Machine-learning estimates, not calculations

formula, space group, system, functional, migration barrier [eV]
tetragonal ZrO2, P4_2/nmc, "diffusion of Zr-site Ti via Zr vacancies, charge state -4", ML-HSE06, 3.02
3C-SiC, F-43m, "Nb_i migration, charge state +2", estimated r2SCAN, 2.11
α-quartz GeO2, P3_121, "W_i migration, charge state +1", ML-r2SCAN, 1.23
WSe2, P63/mmc, "vanadium migration by the interstitial mechanism, bulk 2H, charge +2", estimated r2SCAN, 1.43
zinc-blende ZnSe, F-43m, "Y_i migration, charge state +3", ML-r2SCAN, 1.38
θ-Al2O3, C2/m, "Fe_i migration, charge state 0", ML-predicted r2SCAN, 0.15
rhombohedral LaAlO3, R-3c, "Au_i migration, charge state +2", ML-HSE06, 1.86
anatase TiO2, I4_1/amd, "Si_i migration, charge state +2", ML-predicted r2SCAN, 1.29
bulk 2H-WS2, P6_3/mmc, "Zr_i migration, charge state 0", estimated r2SCAN, 1.4
zinc-blende CdTe, F-43m, "P_i migration, charge state +1", ML-estimated r2SCAN, 0.58
bulk 2H-MoS2, P6_3/mmc, "P_i migration, charge state +1", ML-predicted r2SCAN, 1.1
hexagonal BN, P6_3/mmc, "Cd_i migration, charge state +2", ML-predicted r2SCAN, 0.24
zinc-blende GaP, F-43m, "diffusion of P-site N via P vacancies, charge state -1", estimated r2SCAN, 2.83
tetragonal SnO, P4/nmm, "Ti_i migration, charge state +4", ML-r2SCAN, 1.15
Y2O3, Ia-3, "P migration by the vacancy mechanism, bixbyite, on O's site, paired with a vacancy of O, charge -1", ML-r2SCAN, 2.81
zinc-blende GaSb, F-43m, "diffusion of Ga-site P via Ga vacancies, charge state -2", surrogate HSE06, 2.06
polar orthorhombic HfO2, Pca2_1, "diffusion of O-site As via O vacancies, charge state +3", ML-estimated HSE06, 1.88
zinc-blende ZnTe, F-43m, "N_i migration, charge state +1", ML-predicted HSE06, 0.92
zinc-blende InP, F-43m, "Y_i migration, charge state +1", ML-r2SCAN, 1.26
In2O3, Ia-3, "As migration by the vacancy mechanism, bixbyite, on In's site, paired with a vacancy of In, charge -1", ML-predicted HSE06, 2.67
wurtzite AlN, P6_3mc, "Mn_i migration, charge state +2", estimated r2SCAN, 1.82
BeO, P63mc, "Cr migration by the interstitial mechanism, wurtzite, charge +3", ML-predicted HSE06, 2.26
ZnS, F-43m, "Al migration by the vacancy mechanism, zinc-blende, on Zn's site, paired with a vacancy of Zn, charge -1", surrogate HSE06, 1.64